Output of a DFT surrogate for real and hypothetical materials:

Ba2CaAl2P4 (C2/m) was studied in ML-r²SCAN+rVV10, where its estimated hydrostatic deformation potential of the lowest direct gap (dE/d ln V) equals 2.1 eV.